Estimates, from a fitted model

For each compound: ML-estimated E_g [eV]; ML-estimated relative permittivity; ML-estimated volume per atom [Å³]
LaCoTeO6 (P-3), 2.4 13 12.85
double perovskite Cs2NaBiBr6, 2.6 11 37.1
Ca2TiO3F2, 3.5 21 12.90
CuGa0.81In0.19Se2, 1.5 11 22.3
HfSe0.02S1.98, 1.9 26 22.3
Pr3Ir0.7Os0.3O7, 0.9 20 14.26
Ba3Cr2Zn12N14, 1.5 18 13.07
Si0.9Ge0.1O2, 7.7 4.8 12.76
TaTlSe3, 0.43 41 25.6
Y3Co2O7, 2.2 15 12.38
Hg3Te1.9Pd0.1Cl2, 2.4 21 28.9
Cs3Li(MoO4)2, 4.5 7.0 20.5
CdAg2SiS4, 2.7 9 21.9
Ag4PbF6, 3.2 12 15.54
CsAg2PS4, 3.0 9 24.6
Cs2TeSe8, 1.6 12 33.6